Surrogate-model predictions

VN(100) covered by LaGa₂(101̄1) by ML-estimated r2SCAN+rVV10 => work of separation 1.6 J/m²